| Compound | Symmetry | Functional | r2SCAN high-frequency relative permittivity |
|---|---|---|---|
| TlCu3Ti2Se5 (thallium copper titanium selenide) | Cmcm | ML-DFT (r2SCAN) | 14 |